Estimates for ideal, clean interfaces

We ran ML-r2SCAN+rVV10 on trigonal Ac₂O₃(0001) with a cubic Rh(111) overlayer (remark: this method failed a lab check: work of separation) and found that its ideal work of separation (W_sep) is 1.88 J/m2.
When cubic InSb(111)A with a hexagonal Tm(0001) overlayer is calculated with ML-r2SCAN+rVV10 (remark: this method failed a lab check: work of separation), the ideal work of separation (W_sep) is 2.25 J/m2.
When cubic MgPd(111) with a cubic CoGa(111) overlayer is calculated with ML-r2SCAN+rVV10, the ideal work of separation (W_sep) is 3.12 J/m2.
When hexagonal Nb₂AlC(0001) with a tetragonal WSi₂(110) overlayer is calculated with ML-r2SCAN+rVV10, the ideal work of separation (W_sep) is 5.1 J/m2.